ML estimates for materials that may not exist:

## Ge2Ni9V (P4/mmm)
ML-r²SCAN results
energy of formation: -0.23 eV per atom

## Cu2SiO3 (Imm2)
ML-r2SCAN+U results
energy of formation: -1.64 eV per atom

## TlMnHP3O10 (P21/c)
ML-r2SCAN+U results
energy of formation: -2.18 eV per atom

## Al3Cu2Pr3 (Cmcm)
ML-r²SCAN results
energy of formation: -0.36 eV per atom

## ClF5Rb2Tc (I4mm)
ML-r2SCAN+rVV10 results
energy of formation: -2.69 eV per atom

## Nb3MnC (P21/m)
ML-r²SCAN results
energy of formation: -0.27 eV per atom

## SSiTa (Pnma)
ML-r²SCAN results
energy of formation: -0.59 eV per atom

## LiMg4SbTe3 (R3m)
ML-r2SCAN+rVV10 results
energy of formation: -0.89 eV per atom

## BCuHg2Se4 (I-4)
ML-r2SCAN+rVV10 results
energy of formation: -0.19 eV per atom

## La6IrGe2 (P-62m)
ML-r²SCAN results
energy of formation: -0.70 eV per atom

## AgB2O16S4 (P-1)
ML-r2SCANh results
energy of formation: -1.46 eV per atom

## Bi3InTe4 (I4/mmm)
ML-r2SCAN+rVV10 results
energy of formation: -0.17 eV per atom

## O8Te2UY2 (P21/c)
ML-r2SCAN+rVV10 results
energy of formation: -2.79 eV per atom

## OS5Sn9Yb2 (R3)
ML-r²SCAN results
energy of formation: -0.79 eV per atom

## B4NTi5Zn (Pmmm)
ML-r²SCAN results
energy of formation: -1.05 eV per atom

## F6TiTl3 (Immm)
ML-r2SCAN+U results
energy of formation: -2.67 eV per atom